A fitted model's guesses for real and hypothetical materials (not first-principles results):

Within ML-HSE06, GdInO3 (R-3) is found to have a predicted bandgap of 4.32 eV.

Within an ML model of a dielectric-dependent hybrid + spin-orbit coupling, a PbHf0.25Ge0.75O3/LaScO3 heterostructure, strained to LSAT (001) (remark: this method failed a lab check) is found to have a valence band discontinuity ΔE_v (positive if higher in PbHf0.25Ge0.75O3) of 0.68 eV.